Surrogate-model predictions.

We ran ML-r2SCAN meta-GGA on Sc5Co4Ir (space group P4/mmm) and found that its ρ is 6.94 g/cm³.